Surrogate-model predictions

cubic RaF2(111) covered by cubic LiGa(111) was studied in surrogate r2SCAN+rVV10 (remark: this method failed a lab check: work of separation), where its work of separation equals 1.03 J/m².

monoclinic NdCuS2(001) covered by tetragonal CaWO4(112) was studied in surrogate r2SCAN+rVV10, where its work of separation equals 1.12 J/m².